- HgBeTe2 in I-42d, Al on Be's site: ML-r2SCAN+rVV10 with HSE06 band edges (remark: further charges may be stable) (0/+) CTL above the VBM 1.9 eV
- MgSrP2O5 in #14, Ge-for-P substitution (GeP): ML-r2SCAN with HSE06 band edges (remark: further charges may be stable) (0/+) CTL above the VBM 1.3 eV
- Ca4SrO5 in #12, N-for-O substitution (NO): ML-r2SCAN with HSE06 band edges (remark: further charges may be stable) (0/+) CTL above the VBM 1.1 eV
- VCa3N3 in #63, O-for-N substitution (O_N): ML-HSE06 (remark: further charges may be stable) (0/+) CTL above the VBM 1.3 eV
- HfS2 in #160, Hf-on-S antisite defect (HfS): ML-r2SCAN+rVV10 with HSE06 band edges (remark: further charges may be stable) (0/+) CTL above the VBM 1.7 eV
- As2P2Se3S3 in P3, Se on P's site: ML-r2SCAN+rVV10 with HSE06 band edges (remark: further charges may be stable) (0/+) CTL above the VBM 0.9 eV
- Al2Cu2TeS3 in #5, Mg-for-Cu substitution (MgCu): ML-r2SCAN with HSE06 band edges (remark: further charges may be stable) (0/+) CTL above the VBM 2.3 eV
- Sr3As2O8 in #166, N-for-O substitution (NO): ML-DD-RSH-CAM (remark: further charges may be stable) (0/+) CTL above the VBM 3.3 eV
- Sr4MgS5 in #156, Al-for-Sr substitution (AlSr): ML-r2SCAN with HSE06 band edges (remark: further charges may be stable) (0/+) CTL above the VBM 2.9 eV
- ZnPSe in P213, S on Se's site: ML-r2SCAN with HSE06 band edges (remark: further charges may be stable) (0/+) CTL above the VBM 0.0 eV
- In2Sr2O5 in #46, N-for-O substitution (NO): ML-HSE06 (remark: further charges may be stable) (0/+) CTL above the VBM 0.1 eV
- FeMgAc2O6 in #12, Li interstitial defect (Li_i): ML-r2SCAN with HSE06 band edges (remark: further charges may be stable) (0/+) CTL above the VBM 1.7 eV
- In2CuAgS4 in #121, Mg-for-Cu substitution (MgCu): ML-r2SCAN with HSE06 band edges (remark: further charges may be stable) (0/+) CTL above the VBM 1.0 eV
- ZnCd2Se3 in #44, In-for-Cd substitution (InCd): ML-r2SCAN+rVV10 with HSE06 band edges (remark: further charges may be stable) (0/+) CTL above the VBM 1.7 eV
- GaAgO2 in #122, Ag-on-Ga antisite defect (AgGa): ML-HSE06 (remark: further charges may be stable) (0/+) CTL above the VBM 0.2 eV
- Mg2Si5N8 in #31, Tb-for-Mg substitution (TbMg): ML-HSE06 (remark: further charges may be stable; 4f levels left out) (0/+) CTL above the VBM 4.3 eV
- BiVO4 in I41/amd, interstitial H: ML-DD-RSH-CAM (remark: further charges may be stable) (0/+) CTL above the VBM 2.5 eV
- BeZn3O4 in #31, interstitial Be (Be_i): ML-HSE06 (remark: further charges may be stable) (0/+) CTL above the VBM 3.4 eV
- La3SbO3 in #12, F-for-O substitution (FO): ML-r2SCAN with HSE06 band edges (remark: further charges may be stable) (0/+) CTL above the VBM 0.6 eV
- GaSb in #186, Si-for-Ga substitution (SiGa): ML-r2SCAN+rVV10 with HSE06 band edges (remark: further charges may be stable) (0/+) CTL above the VBM 0.7 eV
- PbTiO3 in P4mm, interstitial Cu: ML-HSE06 (remark: further charges may be stable) (0/+) CTL above the VBM 2.8 eV
- La2W2O9 in P-1, Zr on La's site: ML-r2SCAN with HSE06 band edges (remark: further charges may be stable) (0/+) CTL above the VBM 3.7 eV
- GaAlP2 in #160, interstitial Ga (Ga_i): ML-r2SCAN with HSE06 band edges (remark: further charges may be stable) (0/+) CTL above the VBM 2.2 eV
- Mg2VN3 in Cmc21, V on Mg's site: ML-HSE06 (remark: further charges may be stable) (0/+) CTL above the VBM 2.5 eV
- GaIn2NaF6 in #225, Na vacancy defect (VNa): ML-HSE06 (remark: further charges may be stable) (0/+) CTL above the VBM 0.6 eV
- WMg3N4 in #31, Al-for-Mg substitution (AlMg): ML-HSE06 (remark: further charges may be stable) (0/+) CTL above the VBM 4.0 eV
- TaBaSbO6 in #163, W-for-Ta substitution (WTa): ML-HSE06 (remark: further charges may be stable) (0/+) CTL above the VBM 3.4 eV
- Al2Na2Te3S in #5, Mg-for-Na substitution (MgNa): ML-DD-RSH-CAM (remark: further charges may be stable) (0/+) CTL above the VBM 3.3 eV
- Li3BS3 in #62, Co-for-Li substitution (CoLi): ML-r2SCAN with HSE06 band edges (remark: further charges may be stable) (0/+) CTL above the VBM 2.1 eV
- Ba2YCu5S6 in C2/m, interstitial Ba: ML-r2SCAN with HSE06 band edges (remark: further charges may be stable) (0/+) CTL above the VBM 1.8 eV
- Zn2SiO4 in #122, Al-for-Zn substitution (AlZn): ML-HSE06 (remark: further charges may be stable) (0/+) CTL above the VBM 4.8 eV
- InLa3S6 in #36, S-on-In antisite defect (SIn): ML-HSE06 (remark: further charges may be stable) (0/+) CTL above the VBM 1.0 eV